Output of a DFT surrogate for known or invented materials

We ran ML-r2SCAN on Sr16Al24O48PSe3 (space group F-43m) and found that its predicted bandgap is 0.00 eV.

When Na5Ir8B8 (space group I4/mmm) is calculated with ML-r2SCAN+rVV10, the incompressibility is 78 GPa.

When hydrogen in iridium at 400 K is calculated with ML-r2SCAN, the free energy of grain boundary segregation is -0.62 eV.

We ran ML-r2SCAN on a neutral lanthanum vacancy defect (v(La)) in La2ON (space group I41/amd) (La-rich regime) and found that its E_f is 1.97 eV.

When GaAs0.1875Sb0.8125/AlAs0.25Sb0.75 on In0.0625Ga0.9375Sb(001) is calculated with ML-HSE06 with spin–orbit coupling (remark: this method failed a lab check), the conduction band offset of AlAs0.25Sb0.75 with respect to GaAs0.1875Sb0.8125 is 0.54 eV.

When amorphous Sr35Nb31Al19Hf15 oxide is calculated with ML-r2SCAN+rVV10 (remark: a learned potential made the glass), the Young's modulus (Y) is 78 GPa.

When Te on S's site in HfS3 (space group P21/m) is calculated with ML-HSE06 (remark: further charges may be stable), the acceptor level (−1/0) above E_v is 1.85 eV.

We ran ML-HSE06 on SrVMo2O6F5 (space group Fdd2) and found that its predicted bandgap is 2.81 eV.

We ran ML-r2SCAN+rVV10 with HSE06 band edges on P42/mnm MgF2(110) on P21/m HfS3(001) and found that its valence band offset of MgF2 with respect to HfS3 is -4.88 eV.

When Ge/In0.8125Al0.1875As on GaAs(001) is calculated with ML-HSE06 with spin–orbit coupling (remark: this method failed a lab check), the conduction band offset of In0.8125Al0.1875As with respect to Ge is -0.28 eV.

When amorphous In0.51Sn0.26Ge0.23O1.75 is calculated with ML-r2SCAN with HSE06's shift (remark: a learned potential made the glass; this method failed a lab check), the predicted Tauc gap is 2.39 eV.

We ran ML-r2SCAN on Na4Zn3V3O12I (space group P-43n) and found that its electronic contribution to the dielectric constant from r2SCAN is 2.93.

We ran ML-r2SCAN with HSE06 band edges on O on Cl's site in CuAlCl4 (space group P-42c) (in the growth that favours it most) (remark: further charges may be stable) and found that its formation energy with the Fermi level at midgap is 1.70 eV.

When ZnV(As2O7)2 (space group P1) is calculated with ML-HSE06, the high-frequency dielectric constant ε_∞ is 3.58.

When Ti2TaMo2 (space group I4/mmm) is calculated with ML-r2SCAN+rVV10, the shear modulus G is 53 GPa.

We ran ML-r2SCAN on Ti3Ga on 3C-SiC (110) and found that its interfacial energy is 1.15 J/m².